Neural-network predictions:

Task: estimate the ML-r2SCAN result for a (0001)-oriented surface of ZrFe3 in R3m.
Answer: vacuum work function 3.34 eV

Task: estimate the ML-r2SCAN result for Na3Au2B4 in C2/m.
Answer: ωp 3.73 eV

Q: What does ML-r2SCAN+rVV10 give for a (0 1 0)-oriented surface of GaBP2 in Pmc21?
A: The valence band maximum below the vacuum level is 5.21 eV.

Task: estimate the ML-r2SCAN+U result for LiNiP3O9 in R3.
Answer: estimated band gap 4.97 eV

Task: estimate the ML-r2SCAN result for the interface between V and InGaP2(110).
Answer: interfacial energy σ -0.37 J/m²

Q: What does ML-r2SCAN give for TaCu6Zn in P4/mmm?
A: The estimated band gap is 0.00 eV.

Task: estimate the ML-r2SCAN result for Ag2TlS in R-3m.
Answer: ΔEf -0.12 eV atom⁻¹

Q: What does ML-HSE06 give for CaTc2H4C4O12 in P-1?
A: The estimated band gap is 3.07 eV.

Q: What does ML-r2SCAN+rVV10 give for Al3Sc(111) on top of LiGaO2(010) (remark: this method failed a lab check)?
A: The work of separation is 1.68 J/m².

Q: What does an ML model of a dielectric-dependent hybrid + spin-orbit coupling give for the LaInO3–PbTiO3 heterointerface, coherently strained to (001)-oriented BaSnO3 (remark: this method failed a lab check)?
A: The valence band offset Ev(LaInO3) − Ev(PbTiO3) is -0.92 eV.

Task: estimate the ML-r2SCAN+rVV10 with HSE06 band edges result for TbPO4(100) with a Hf(10-10) overlayer (remark: this method failed a lab check; 4f levels left out).
Answer: barrier height ΦBn 2.61 eV

Q: What does ML-r2SCAN give for a (1 1 0)-oriented surface of PbGeSe2 in Pmc21?
A: The valence band maximum below the vacuum level is 4.93 eV.

Q: What does ML-r2SCAN+rVV10 give for KPrS2(10-14) deposited on RbGeI3(110) (remark: this method failed a lab check)?
A: The work of separation is 0.26 J/m².

Task: estimate the ML-r2SCAN+rVV10 result for a (1 0 0)-oriented surface of TeHf2O6 in Pa-3.
Answer: valence band maximum below the vacuum level 6.09 eV

Task: estimate the ML-r2SCAN+rVV10 with HSE06 band edges result for ZnSe(111)B with a Mg(10-11) overlayer, coincidence cell 4 (remark: this method failed a lab check).
Answer: barrier height ΦBn 0.78 eV

Task: estimate the ML-HSE06 + spin-orbit coupling result for the Ge–In0.5Al0.1875Ga0.3125P heterointerface, coherently strained to (001)-oriented Si (remark: this method failed a lab check).
Answer: conduction band offset Ec(In0.5Al0.1875Ga0.3125P) − Ec(Ge) 0.05 eV

Task: estimate the ML-r2SCAN+rVV10 with HSE06 band edges result for the trigonal GeO2(10-11)/Ca4P2O(001) interface.
Answer: valence band offset Ev(GeO2) − Ev(Ca4P2O) -3.97 eV

Q: What does ML-r2SCAN give for the (001) surface of CdBeSe2 in I-42d (from the bulk band edges)?
A: The valence band maximum below the vacuum level is 5.98 eV.

Q: What does ML-r2SCAN with HSE06 band edges give for Nb on Zr's site in Sr6ZrO8 in Fm-3m (in the growth that favours it most) (remark: further charges may be stable)?
A: The formation energy with the Fermi level at midgap is -0.82 eV.

Task: estimate the ML-r2SCAN+rVV10 with HSE06 band edges result for SrZnO2(001) with a Ni(100) overlayer (remark: this method failed a lab check).
Answer: barrier height ΦBn 0.89 eV

Q: What does ML-HSE06 give for K3GdZrSn3O8 in Cc?
A: The estimated band gap is 2.63 eV.

Q: What does ML-r2SCAN give for Sc2Ni2Rh4P in I4/mmm?
A: The ωp is 3.43 eV.

Task: estimate the ML-r2SCAN result for Sb in dilute solid solution in fcc silver.
Answer: solution energy referenced to the solute's elemental chemical potential 0.23 eV

Task: estimate the ML-r2SCAN result for a (3 3 1)-oriented surface of Dy (dysprosium) in Fm-3m.
Answer: γ_surf 1.07 J/m²